Rough figures, taken from calculations and perturbed at random

{"formula": "polar orthorhombic HfO2", "sg": "Pca21", "case": "Mg on the Hf site paired with a Sc_Hf substitution", "xc": "approximate HSE06", "remark": "the host may rearrange around Mg_Hf–Sc_Hf(+1); the host may rearrange around Mg_Hf(+1)", "defect-pair binding energy for Mg_Hf(+1) + Sc_Hf(0) → Mg_Hf–Sc_Hf(+1) [eV]": 0.53}